formula  symmetry  functional  electron band mass [m_e]
Ba3Ca6Bi3PN2  P4mm  ML-r2SCAN+rVV10  0.256
Cs$_{2}$TcBrCl$_{5}$  No. 107  ML-r2SCAN+rVV10  4.5